Please note that all values here are machine-learned estimates of the indicated method's results, not actual calculations or measurements. Some random noise has been added.

Within ML-r2SCAN+rVV10, the impurity-modified work of separation for Al3Sc (111) bonded to AlF3 (01-12) with 9.0 carbon atoms per square nanometre in between (remark: this method failed a lab check: a work of adhesion's change between two substrates) comes to about 1.0 J m⁻².
The ML-DFT (r2SCAN) value of the segregation energy for La on Si (110) with zinc substituting for Si at the interface (remark: an idealized interface) is -2.11 eV.
For reference, the ML-hybrid DFT (HSE06) association energy (neutral defects, energy cost of separating the pair) for a substitutional Zr dopant neighboring H in an interstitial position in diamond cubic Si is 1.2 eV.
The ML-DFT (r2SCAN) dopant segregation energy (best interface site relative to the semiconductor interior, negative if the interface is preferred) for an extra boron atom between lattice sites where NiSi2 (fluorite type) meets Si (110) (remark: an idealized interface) is -1.5 eV.
Property: energy of segregation (dopant at the optimal interface site minus dopant in the semiconductor); system: one platinum atom in an interstitial position where Cu meets Si (110) (remark: an idealized interface); ML-DFT (r2SCAN) value: -1.7 eV.
As for a complex of hafnium-site niobium and a vanadium interstitial in monoclinic hafnium oxide (#14), the binding energy (positive if they attract) (between neutral defects) with ML-hybrid DFT (HSE06) comes out at 1.8 eV.
For an extra oxygen atom between lattice sites added to the Se2V complex in diamond cubic silicon (remark: all defects neutral), the interstitial trapping energy at the ML-hybrid DFT (HSE06) level of theory is 2.49 eV.
For one oxygen atom in an interstitial position at the interface of Si (100) with an overlayer of YPb2 (remark: an idealized interface), the segregation energy (dopant energy at the best interface site minus that inside the semiconductor) at the ML-DFT (r2SCAN) level of theory is about -1.04 eV.
The table lists the ML-DFT (r2SCAN) interfacial segregation energy for zirconium at an interstitial site at the plane of contact between HfGe (FeB type) and Si (110) (remark: an idealized interface) as -3.2 eV.
For a system consisting of one magnesium atom in place of a host Si atom in the interfacial region of IrSn2 (relaxed from COD 9009019)/SiGe (100) (remark: an idealized interface), the ML-DFT (r2SCAN) segregation energy (dopant energy at the best interface site minus that inside the semiconductor) is about -2.7 eV.
The predicted segregation energy per atom (most stable interface position minus a position inside the semiconductor) for the Hf_i defect at the Si (111) face beneath a layer of W (remark: an idealized interface), using ML-DFT (r2SCAN), is -2.5 eV.
At the ML-r2SCAN+rVV10 level, the work of separation for Sn (100) on Mo-terminated Mo2B (001) with hydrogen impurities at 1.3e15 cm⁻² trapped beneath the film (remark: this method has passed no lab check, and failed one on pairs that react) is 1.1 J m⁻².
Q: What is the ML-DFT (r2SCAN) separation energy per unit area (after relaxation, impurity kept on the side that minimizes the energy) for Au (001) on W2C (101) with 1/2 ML of nitrogen trapped beneath the film (remark: not checked against measurements)? A: 0.7 J m⁻².
According to ML-hybrid DFT (HSE06), the incremental binding energy (separate cluster and interstitial minus the combined complex, all neutral) for an extra tungsten atom between lattice sites added to a vacant site bordered by two C in substitutional positions in Si-I equals 3.3 eV.
Evaluating the neutral complex binding energy for the zirconium adatom immediately neighbouring a single niobium adatom in single-layer MoTe2 with ML-hybrid DFT (HSE06) gives -0.1 eV.
